Estimates from a network trained on simulations.

At the ML-r2SCAN with hybrid band edges level, the Ga2AsP–a-B0.7La0.3O1.5 interface (remark: a learned potential made the glass; this method failed a lab check) shows a conduction band offset ΔEc (positive if lower in the semiconductor) of 2.79 eV. According to ML-r2SCAN with hybrid band edges, amorphous B0.8P0.2O1.7 on GaN (remark: a learned potential made the glass; this method failed a lab check) has a conduction band offset ΔEc (positive if lower in the semiconductor) of 4.79 eV. According to ML-r2SCAN with hybrid band edges, amorphous Sc0.7Al0.3O1.5 on Si3Ge (remark: a learned potential made the glass; this method failed a lab check) has a conduction band offset ΔEc (positive if lower in the semiconductor) of 2.00 eV. According to ML-r2SCAN with hybrid band edges, the GaN–a-Hf0.6Dy0.4O1.31N0.33 interface (remark: a learned potential made the glass; this method failed a lab check; 4f levels left out) has a conduction band offset ΔEc (positive if lower in the semiconductor) of 1.35 eV. According to ML-r2SCAN with hybrid band edges, the GaN–a-B0.7La0.3O1.5 interface (remark: a learned potential made the glass; this method failed a lab check) has a conduction band offset ΔEc (positive if lower in the semiconductor) of 3.33 eV. At the ML-r2SCAN with hybrid band edges level, amorphous CaZnO2 on GaN (remark: a learned potential made the glass; this method failed a lab check) shows a conduction band offset ΔEc (positive if lower in the semiconductor) of 0.20 eV. According to ML-r2SCAN with hybrid band edges, the 1L MoS2–a-Al0.9Si0.1O1.33N0.15 interface (remark: a learned potential made the glass; this method failed a lab check) has a conduction band offset ΔEc (positive if lower in the semiconductor) of 2.16 eV. At the ML-r2SCAN with hybrid band edges level, the 4H-SiC–a-Hf0.8Si0.2O1.45N0.36 interface (remark: a learned potential made the glass; this method failed a lab check) shows a conduction band offset ΔEc (positive if lower in the semiconductor) of 0.77 eV. According to ML-r2SCAN with hybrid band edges, amorphous Ta0.8Sc0.2O2.3 on monolayer MoTe2 (remark: a learned potential made the glass; this method failed a lab check) has a conduction band offset ΔEc (positive if lower in the semiconductor) of 0.73 eV. At the ML-r2SCAN with hybrid band edges level, the 4H-SiC–a-N0.8La0.2O1.5 interface (remark: a learned potential made the glass; this method failed a lab check) shows a conduction band offset ΔEc (positive if lower in the semiconductor) of 1.30 eV. According to ML-r2SCAN with hybrid band edges, amorphous Y0.7B0.3O1.5 on GaN (remark: a learned potential made the glass; this method failed a lab check) has a conduction band offset ΔEc (positive if lower in the semiconductor) of 2.13 eV. At the ML-r2SCAN with hybrid band edges level, amorphous Y0.5Si0.5O1.07N0.46 on InSb (remark: a learned potential made the glass; this method failed a lab check) shows a conduction band offset ΔEc (positive if lower in the semiconductor) of 3.38 eV. At the ML-r2SCAN with hybrid band edges level, the 1L WSe2–a-Ti0.7Al0.3O1.85 interface (remark: a learned potential made the glass; this method failed a lab check) shows a conduction band offset ΔEc (positive if lower in the semiconductor) of -0.09 eV. At the ML-r2SCAN with hybrid band edges level, the 4H-SiC–a-B0.8Hf0.2O1.37N0.15 interface (remark: a learned potential made the glass; this method failed a lab check) shows a conduction band offset ΔEc (positive if lower in the semiconductor) of 2.43 eV. At the ML-r2SCAN with hybrid band edges level, amorphous Zr0.9Si0.1O2 on Ge7Sn (remark: a learned potential made the glass; this method failed a lab check) shows a conduction band offset ΔEc (positive if lower in the semiconductor) of 2.66 eV. At the ML-r2SCAN with hybrid band edges level, the InAs–a-Ta0.7La0.3O1.6N0.4 interface (remark: a learned potential made the glass; this method failed a lab check) shows a conduction band offset ΔEc (positive if lower in the semiconductor) of 2.49 eV. According to ML-r2SCAN with hybrid band edges, the Ge–a-Dy0.9Sr0.1O1.45 interface (remark: a learned potential made the glass; this method failed a lab check; 4f levels left out) has a conduction band offset ΔEc (positive if lower in the semiconductor) of 2.38 eV. According to ML-r2SCAN with hybrid band edges, the 4H-SiC–a-ScNbO4 interface (remark: a learned potential made the glass; this method failed a lab check) has a conduction band offset ΔEc (positive if lower in the semiconductor) of -0.11 eV. At the ML-r2SCAN with hybrid band edges level, amorphous Hf0.6La0.4Te1.54N0.17 on GaN (remark: a learned potential made the glass; this method failed a lab check) shows a conduction band offset ΔEc (positive if lower in the semiconductor) of 0.93 eV. According to ML-r2SCAN with hybrid band edges, the GaSb–a-Y0.6Ga0.4O1.09N0.27 interface (remark: a learned potential made the glass; this method failed a lab check) has a conduction band offset ΔEc (positive if lower in the semiconductor) of 1.42 eV. According to ML-r2SCAN with hybrid band edges, the 4H-SiC–a-Sb0.6P0.4O2.5 interface (remark: a learned potential made the glass; this method failed a lab check) has a conduction band offset ΔEc (positive if lower in the semiconductor) of 0.45 eV. At the ML-r2SCAN with hybrid band edges level, amorphous Hf0.8In0.2O1.9 on GaN (remark: a learned potential made the glass; this method failed a lab check) shows a conduction band offset ΔEc (positive if lower in the semiconductor) of 0.83 eV. According to ML-r2SCAN with hybrid band edges, amorphous Hf0.8Ge0.2O2 on AlGaAs2 (remark: a learned potential made the glass; this method failed a lab check) has a conduction band offset ΔEc (positive if lower in the semiconductor) of 1.21 eV. According to ML-r2SCAN with hybrid band edges, the 1L MoS2–a-Mg2Nd2O5 interface (remark: a learned potential made the glass; this method failed a lab check; 4f levels left out) has a conduction band offset ΔEc (positive if lower in the semiconductor) of 3.37 eV. At the ML-r2SCAN with hybrid band edges level, amorphous Zr0.6Ca0.4O1.6 on GaN (remark: a learned potential made the glass; this method failed a lab check) shows a conduction band offset ΔEc (positive if lower in the semiconductor) of 1.67 eV. At the ML-r2SCAN with hybrid band edges level, amorphous Sr0.6Nb0.4O1.6 on Si (remark: a learned potential made the glass; this method failed a lab check) shows a conduction band offset ΔEc (positive if lower in the semiconductor) of 1.04 eV. At the ML-r2SCAN with hybrid band edges level, the InAs–a-Zr0.9Al0.1O1.95 interface (remark: a learned potential made the glass; this method failed a lab check) shows a conduction band offset ΔEc (positive if lower in the semiconductor) of 2.95 eV. According to ML-r2SCAN with hybrid band edges, after melting in r2SCAN, the InGaAs2–a-Zn0.6Lu0.4O1.2 interface (remark: this method failed a lab check) has a conduction band offset ΔEc (positive if lower in the semiconductor) of 1.25 eV. At the ML-r2SCAN with hybrid band edges level, the 1L MoTe2–a-AlLuO3 interface (remark: a learned potential made the glass; this method failed a lab check) shows a conduction band offset ΔEc (positive if lower in the semiconductor) of 2.21 eV. According to ML-r2SCAN with hybrid band edges, the 1L MoS2–a-Nb0.6Sc0.4O2.1 interface (remark: a learned potential made the glass; this method failed a lab check) has a conduction band offset ΔEc (positive if lower in the semiconductor) of 1.00 eV. At the ML-r2SCAN with hybrid band edges level, the GaN–a-Sc0.5Ta0.5O1.45N0.36 interface (remark: a learned potential made the glass; this method failed a lab check) shows a conduction band offset ΔEc (positive if lower in the semiconductor) of 1.04 eV. According to ML-r2SCAN with hybrid band edges, the Ge7Sn–a-SiO2 interface (remark: a learned potential made the glass; this method failed a lab check) has a conduction band offset ΔEc (positive if lower in the semiconductor) of 4.55 eV.